Neural-network predictions for possibly hypothetical materials:

Compound; Method; Remark; VBO (GaAs0.1875Sb0.8125 relative to AlAs0.5625P0.4375) [eV]
GaAs0.1875Sb0.8125/AlAs0.5625P0.4375 on GaAs(001); ML-HSE06 with spin–orbit coupling; this method failed a lab check; 1.7